A machine-learned model estimated all of the following values to approximate the stated functional; they are not calculations or measurements. Some random noise has been added.

Density functional theory with ML-predicted r2SCAN puts the work of adhesion (energy per area to part the interface into relaxed surfaces, leaving the impurity where the energy is lower) for the RuAl(110)-on-aluminium diboride-structured ScB2(10-11) interface carrying 3.6 atoms of sulfur per square nanometre (remark: not checked against measurements) at 0.88 J/m2.
Property: work of separation (relaxed, with the impurity staying on whichever surface gives the lower energy); system: the Nb(110)/niobium monoxide-structured NbO(110) junction incorporating 3/4 ML of titanium (remark: not checked against measurements); ML-predicted r2SCAN value: about 3.8 J/m2.
Within ML-predicted r2SCAN, the relaxed adhesion energy (work per area to split the interface, minimized over which surface keeps the impurity) for an overlayer of K(110) on TiAl-terminated antiperovskite-structured Ti3AlC(001) with 7.2e14 atoms/cm² of fluorine at the buried interface (remark: not checked against measurements) comes to 0.17 J/m2.
This section concerns the Rh(001)-on-spinel-structured MgGa2O4(001) interface carrying an amount of sulfur equivalent to 0.50 ML (remark: this method failed a lab check: a work of adhesion's change between two substrates), whose relaxed separation work (lower of the values for leaving the impurity on the film or on the substrate) in ML-predicted r²SCAN+rVV10 is about 0.4 J/m2.
What does ML-predicted r2SCAN give for the separation energy per unit area (after relaxation, impurity kept on the side that minimizes the energy) of the Cu(001)/fluorite-structured CaF2(111) junction incorporating 6.6e14 atoms/cm² of hydrogen (remark: not checked against measurements)? about 0.3 J/m2.
The ML-predicted r²SCAN+rVV10 functional places the impurity-modified work of separation for the Ir(111)/rock salt-structured KCl(001) junction incorporating carbon at 0.33 monolayer coverage (remark: this method failed a lab check: a work of adhesion's change between two substrates) at 0.4 J/m2.
Based on ML-predicted r2SCAN, the relaxed work of separation (cost per unit area of detaching the film, with the impurity on the more favourable face) for an overlayer of Sc(0001) on B-terminated aluminium diboride-structured ZrB2(0001) with oxygen at an areal density of 8.2 nm^-2 at the buried interface (remark: not checked against measurements) is estimated at 6.6 J/m2.
For the Co(0001)/delafossite-structured PdCoO2(01-12) junction incorporating a sheet density of 5.8e14 fluorine atoms per cm² (remark: this method has passed no lab check, and failed one on pairs that react), ML-predicted r²SCAN+rVV10 gives the relaxed work of separation (cost per unit area of detaching the film, with the impurity on the more favourable face) as about 1.24 J/m2.
Result for the Au(001)-on-rhombohedral MoB2-structured MoB2(10-14) interface carrying phosphorus at a dose of 2.9e14 cm^-2 (remark: not checked against measurements), ML-predicted r2SCAN level, relaxed work of separation: about 1.32 J/m2.
Density functional theory with ML-predicted r2SCAN puts the work of separation for the interface between Ag(111) and W5Si3-structured Mo5Si3(101) containing boron at a coverage of 2/3 ML (remark: not checked against measurements) at about 1.8 J/m2.
For a system consisting of the Pt(001)/wolframite-structured InTaO4(010) boundary decorated with titanium at a dose of 1.4e15 cm^-2 (remark: this method failed a lab check: a work of adhesion's change between two substrates), the ML-predicted r²SCAN+rVV10 interfacial work of separation is 3.44 J/m2.
Result for rhombohedral MoB2-structured MoB2(01-12) covered first with boron at 13.9 atoms per nm² and then with CoAl(110) (remark: not checked against measurements), ML-predicted r2SCAN level, relaxed work of adhesion: about 3.8 J/m2.
In the case of a layer of W(110) on a substrate of TaN-terminated ε-Fe2N-structured Ta2N(10-11) with an amount of boron equivalent to 0.20 ML sandwiched between them (remark: not checked against measurements), the relaxed work of adhesion from ML-predicted r2SCAN is 3.52 J/m2.
What does ML-predicted r²SCAN+rVV10 give for the relaxed work of separation (impurity left on the energetically preferred surface) of an overlayer of NiAl(110) on B-terminated aluminium diboride-structured ZrB2(0001) with 0.44 ML of aluminum at the buried interface (remark: this method has passed no lab check, and failed one on pairs that react)? about 3.3 J/m2.
ML-predicted r2SCAN predicts the work of separation (relaxed, with the impurity staying on whichever surface gives the lower energy) for the Nb(110)/zircon-structured HfSiO4(101) junction incorporating magnesium at a coverage of 2/3 ML (remark: not checked against measurements) to be about 1.64 J/m2.
Within ML-predicted r2SCAN, the interfacial work of separation for Al3Sc(111) on rutile-structured IrO2(100) with 0.40 ML of nitrogen between them (remark: not checked against measurements) comes to 4.54 J/m2.
